Rough figures, taken from calculations and perturbed at random.

The predicted E_bind (isolated defects minus complex) for (Ge(Si)-P(Si))[-] from Ge(Si)[0] + P(Si)[-] for a pair made of P on the Si site and Ge on the Si site in beta-trisilicon tetranitride, using approximate PBE0, is about 0.19 eV.
For reference, the approximate r2SCAN free energy of solute segregation to grain boundaries for the Ru(Sc) alloy at 600 K is about -0.7 eV.
Approximate HSE06 metastable (-/0) charge transition level below the CBM for a pair made of Ta on the Hf site and Sr on the Hf site in ordered Hf0.5Zr0.5O2 (Pc, ordered alloy): about 4.9 eV.
The predicted E_bind (isolated defects minus complex) for (As(Si)-O(i))[+] from As(Si)[+] + O(i)[0] for a pair made of an O interstitial defect and As on the Si site in zincblende Si0.5Ge0.5 (F-43m, ordered alloy) (remark: As_Si–O_i(+1) can rearrange into a lower defect), using approximate HSE06, is -0.04 eV.
We report the approximate r2SCAN interfacial segregation energy relative to bulk Si0.5Ge0.5 for Se_Ge or Se_Si at the Si0.5Ge0.5/Si(001) interface (sheet concentration of 1.69×10¹⁴ atoms/cm²) (remark: the alloy is an ordered stand-in) as about 0.0 eV.
The approximate HSE06+SOC result for the conduction band lineup (In0.8125Al0.1875As measured from InAs0.8125P0.1875) of the InAs1−xPx (x = 0.1875)/InxAl1−xAs (x = 0.8125) heterojunction, (001) orientation, at the in-plane lattice constant of InAs0.8125P0.1875 is -0.04 eV.
The approximate HSE06 number for the interfacial segregation energy relative to bulk Si0.75Ge0.25 of Cl as an interstitial at the interface of Si0.75Ge0.25 on Si(110) (1.19×10¹⁴ per cm²) (remark: the alloy is an ordered stand-in) is -0.1 eV.
Q: What is the approximate r²SCAN+rVV10 ideal work of separation for MgMoN2(0001) (P63/mmc) with a TiSi2(010) (Cmcm) overlayer (remark: this method failed a lab check: work of separation)? A: about 1.74 J m⁻².
We consider a substitutional Sc impurity (Ga or In site) at the In0.5Ga0.5P/GaAs(001) interface (sheet concentration of 1.56×10¹⁴ atoms/cm²), for which the approximate HSE06 change in the band discontinuities ΔE_v and ΔE_c (In0.5Ga0.5P minus GaAs) is 0.0 eV.
The short answer is that the approximate r2SCAN segregation energy at the most favorable site for Ni in Ag at 800 K is about -0.59 eV.
Note that the approximate HSE06 metastable (5-/4-) charge transition level below the CBM for a pair made of Ta on the Hf site and Sr on the Hf site in ordered Hf0.5Zr0.5O2 (Pc, ordered alloy) (remark: some electrons of Sr_Hf–Ta_Hf(-5) may be the host's own; Sr_Hf–Ta_Hf(-5) may not be converged) is 0.50 eV.
The short answer is that the approximate r2SCAN energy barrier for three-dimensional migration for Se migration by the vacancy mechanism in ZnTe (F-43m, zinc-blende, on Te's site, paired with a vacancy of Te, charge +2) is about 1.74 eV.
For the (0/+) charge transition level above the VBM of Li on Al's site in wurtzite AlN (P63mc), approximate HSE06 yields 0.71 eV.
The approximate HSE06 functional places the energy barrier for three-dimensional migration for interstitial Mn (Mn(i)) diffusion in zincblende zinc(II) sulfide (doubly positive, unpaired electrons: 5) at 0.7 eV.
Next is a pair made of a H interstitial defect and an O vacancy in polar orthorhombic hafnium dioxide (Pca21) (remark: the atom fills the vacancy), where approximate HSE06 puts the E_bind (isolated defects minus complex) for neutral defects at about 2.91 eV.
According to approximate HSE06, the E_bind (isolated defects minus complex) for neutral defects for a vacancy of Ge next to a vacancy of O in α-quartz GeO2 (P3121) (remark: the host may rearrange around v_Ge–v_O(0); v_Ge–v_O(0) may not be converged; v_Ge–v_O can rearrange into a lower defect; v_Ge can rearrange into a lower defect) equals 4.6 eV.
For vacancy-mediated Mn diffusion on the Al sublattice in aluminium, approximate r2SCAN gives the Q (diffusion) as about 2.18 eV.
Here the valence band lineup (In0.4375Al0.5625P measured from Al0.8125Ga0.1875As) for the InxAl1−xP (x = 0.4375)/AlxGa1−xAs (x = 0.8125) heterojunction, (001) orientation, at the in-plane lattice constant of GaAs is given by approximate HSE06+SOC as -0.22 eV.
